Estimates for ideal, clean interfaces

Compound; Method; Separation work [J/m^2]
RuSi(110) [P213]/NaBr(110) [Fm-3m] interface; estimated r2SCAN+rVV10; 0.51
TmTl(110) [Pm-3m]/Hf2Si(101) [I4/mcm] interface; estimated r2SCAN+rVV10; 2.47